Surrogate-model predictions

[ML-predicted HSE06] Hf0.5Zr0.5O2 in hafnia's polar orthorhombic form, with Hf and Zr in alternate (001) planes, Ag_Hf-As_Zr complex: pair binding energy for a Fermi level at the conduction band's bottom = -0.72 eV
[ML-predicted HSE06] cubic BN, first-neighbour pair formed by substitutional Cl on the N site and the S_N substitutional defect (remark: shallow levels aren't counted): energy of the +1/0 transition below the conduction band bottom = 0.05 eV
[ML-predicted HSE06] 4H-SiC (space group P63mc), Cl on the C site next to an extra, interstitial Na atom: energy lowering upon pairing, Cl_C(-1) + Na_i(+1) + e⁻ → Cl_C–Na_i(-1) = 1.15 eV
[ML-HSE06] HfO2 (space group Pca21), C_Hf-Ca_Hf complex: binding energy (positive if they attract) (C_Hf(0) + Ca_Hf(-2) → C_Hf–Ca_Hf(-2)) = 0.73 eV